Estimated by a model fitted to DFT

Calculations on the Na₂HgO₂(001)/monoclinic HfO₂(101̄) interface with surrogate r²SCAN+rVV10 yield a W_sep of 1.02 J m-2.
With surrogate r²SCAN+rVV10, we obtain for the Bi(0001)/Ta₂GaC(0001) interface a W_sep of 1.84 J m-2.
With surrogate r²SCAN+rVV10, we obtain for the Sr₃BiN(110)/Lu₂O₃(110) interface a W_sep of 1.17 J m-2.
With surrogate r²SCAN+rVV10, we obtain for the AlB₂(101̄1)/CuAl₂(110) interface a W_sep of 2.08 J m-2.
With surrogate r²SCAN+rVV10, we obtain for the interface between TiAl(101) and BiOCl(001) (remark: this method failed a lab check: a work of adhesion's change between two substrates) a W_sep of 0.57 J m-2.
With surrogate r²SCAN+rVV10, we obtain for the NbP(103)/VNi₃(112) interface a W_sep of 3.94 J m-2.
With surrogate r²SCAN+rVV10, we obtain for the MgAg(110)/CuAl₂(101) interface a W_sep of 2.06 J m-2.
With surrogate r²SCAN+rVV10, we obtain for the ZrMo₂(111)/rhombohedral Al₂O₃(0001) interface (remark: this method failed a lab check: work of separation) a W_sep of 2.44 J m-2.
Calculations on C2/m NbTe2(20-1) on Pm-3m Sc3InN(111) with surrogate r²SCAN+rVV10 yield a W_sep of 1.7 J m-2.
With surrogate r²SCAN+rVV10, we obtain for the interface between In(101) and TiC(001) (remark: this method has passed no lab check, and failed one on pairs that react) a W_sep of 1.45 J m-2.
With surrogate r²SCAN+rVV10, we obtain for Pm-3m Ti3AlC(100) on P6/mmm YbSi2(11-20) a W_sep of 2.77 J m-2.
With surrogate r²SCAN+rVV10, we obtain for the Pm(0001)/SrSb₂O₆(112̄0) interface (remark: this method failed a lab check: work of separation) a W_sep of 3.92 J m-2.
Calculations on Pm-3n W(110) on Pm-3m Mg3NF3(100) with surrogate r²SCAN+rVV10 (remark: this method failed a lab check: work of separation) yield a W_sep of 1.69 J m-2.
With surrogate r²SCAN+rVV10, we obtain for the SiC(110) [F4̄3m]/CuAlS₂(110) interface a W_sep of 1.68 J m-2.
Calculations on the NiSi(001)/Ta₂AlC(0001) interface with surrogate r²SCAN+rVV10 yield a W_sep of 4.5 J m-2.
With surrogate r²SCAN+rVV10, we obtain for the KMgH₃(110)/Bi₂MgO₆(110) interface a W_sep of 2.33 J m-2.